Estimates, from a fitted model

# ML-estimated hardness [GPa]; ML-estimated volume per atom [Å³]; ML-estimated thermal conductivity λ [W/(m K)]
In0.2343Al2.6942Rh2.0495Nb0.022 = 9.8, 14.7, 30
DyPt3Ge = 5.1, 17.5, 7.5
InSi0.7Bi0.3 = 2.19, 26, 15
TbSiMo = 7.1, 19.3, 7.8
Ti0.9Zr0.1C = 29.2, 10.8, 34
Ta0.6Nb0.4C = 16.5, 11.0, 49
Sc2SiIrPd5 = 5.8, 15.3, 12
TaAl12 = 3.86, 17.0, 29
AlPb2 = 0.91, 26, 19
FeZrP4 = 10.8, 14.9, 7.4
CoPm [Fm-3m] = 2.30, 21, 11
La0.91Y0.09Cu2 = 2.48, 20, 20
Si2Gd2Cu = 5.5, 20, 12
ZnBaH4 = 2.32, 14.4, 2.2
Zr2Co6Mo21 [Fm-3m] = 8.9, 15.1, 16
SnMg = 0.77, 24, 61